Surrogate-model predictions

ML-estimated HSE06 run on C (Fd-3m), N on C's site next to interstitial Be (remark: shallow levels aren't counted) finished: Ec − ε(0/1-) = 0.57 eV
surrogate HSE06 run on baddeleyite (ZrO2), substitutional Te on the O site adjacent to the K interstitial (remark: shallow levels aren't counted) finished: Ec − ε(1+/0) = 0.3 eV